(20-1) Ga4Hf3O12 surface (space group C2/m), from the bulk band edges by ML-r²SCAN => ionization energy 8.11 eV
(201) AcLaAl2N4 surface (space group P-4b2), from the bulk band edges by ML-r²SCAN => ionization energy 3.19 eV
Ca3YAs3 (space group P21/c), (100) surface, from the bulk band edges by ML-r2SCAN+rVV10 => ionization energy 3.97 eV
(001) SrMnZrN3 surface (space group P21/m), from the bulk band edges by ML-HSE06 => ionization energy 3.64 eV